Within ML-r2SCAN+rVV10 with HSE06 band edges, a Cl vacancy in Ce₃TlSe₃Cl₂O (space group P1̄) (in the growth environment that most promotes this defect) (remark: further charges may be stable) is found to have a ΔHf (EF = E_VBM + Eg/2) of 1.19 eV.

Cu3Au(111) on Ti-ended PbTiO3(100) (tetragonal perovskite structure) was studied in ML-r2SCAN+rVV10 with HSE06 band edges, where its Schottky barrier to the conduction band equals 0.89 eV.

two-layer Pd₂TlSe₃ was studied in ML-r2SCAN+rVV10 (remark: this method failed a lab check), where its work of separation equals 0.526 J/m².

Within ML-r2SCAN+rVV10, TeS (space group C2) (remark: without LO-TO splitting) is found to have a highest optical phonon frequency at Γ of 340 cm-1.

Within an ML model of a learned potential, a-Se-As (28 at.% As, balance Se) is found to have a mass density ρm of 4.21 g/cc.

Within ML-r2SCAN+rVV10, a-Ge₃₀.₉B₅.₅O₅₀.₉N₁₂.₇ (remark: a learned potential made the glass) is found to have an elastic modulus (E) of 60 GPa.

Within ML-r2SCAN+rVV10 with HSE06 band edges, hexagonal Ti₂AlC(0001) on top of orthorhombic AlGaN₂(100) [wurtzite (11-20)] (remark: this method failed a lab check) is found to have a Schottky barrier to the conduction band of 1.46 eV.

Li₃CrF₆ (space group P2₁/c) was studied in ML-hybrid DFT (HSE06), where its estimated band gap equals 5.96 eV.

SrB₂O₄(1 0 0) (space group I4̄) was studied in ML-DFT (r2SCAN), where its ionization energy equals 6.49 eV.

Zr₂Ta₂O₉ (space group P2/m) was studied in ML-PBEsol+U, where its electronic contribution to the dielectric constant equals 5.25.

Within ML-r2SCAN+rVV10, KPt₂Se₃(101̄1) (space group P3̄m1) (from the bulk band edges) is found to have an ionization energy of 4.97 eV.

Within ML-DFT (r2SCAN), KAsN2 (space group I-42d) is found to have an isotopically pure average lattice thermal conductivity at room temperature (r2SCAN, BTE) of 7.7 W/(m K).

Within ML-DFT (r2SCAN), a neutral N vacancy in CrFe₂PtN (space group P4/mmm) (at the N-rich extreme) is found to have an energy of formation of 1.40 eV.

K₆MgTe₄ (space group Cmmm) was studied in ML-r2SCAN+rVV10, where its conduction-band effective mass equals 0.31 m_0.

a-Si-Ge-Al-O (cation ratio Si:Ge:Al = 76:16:8) was studied in ML-DFT (r2SCAN) (remark: a learned potential made the glass), where its static k value equals 4.19.

amorphous hafnium tantalum titanium oxide (Hf₀.₅₂Ta₀.₄Ti₀.₀₈O₂.₂) was studied in ML-r2SCAN+rVV10 (remark: a learned potential made the glass), where its elastic modulus (E) equals 122 GPa.

Within ML-hybrid DFT (HSE06), CrW₃(PO₄)₆ (space group P1) is found to have an estimated band gap of 1.31 eV.

Within ML-r2SCAN with HSE06 band edges, a C dopant on an As site in ZnAs (space group Pbca) (remark: further charges may be stable) is found to have an E(-/0) - E_VBM of 0.00 eV.

Within ML-hybrid DFT (HSE06), AlV₄Te₈ (space group F4̄3m) is found to have an estimated band gap of 0.18 eV.

Within ML-hybrid DFT (HSE06), Cs₇YSiAs₂S₁₂ (space group C2/c) is found to have an estimated band gap of 2.96 eV.

Ba₃MgRuSbO₉ (space group P1̄) was studied in ML-DFT (r2SCAN), where its bulk elastic modulus equals 125 GPa.

the Pb(001)/KBr(001) interface was studied in ML-r2SCAN+rVV10 with HSE06 band edges, where its Schottky barrier to the conduction band equals 2.53 eV.

Within ML-DFT (r2SCAN), Sr2Ga2O5 (space group C2/m) is found to have a static dielectric constant κ of 11.3.

Within ML-r2SCAN+U, Ca₂CrSbO₆ (space group P2₁) is found to have a formation energy of -2.64 eV atom⁻¹.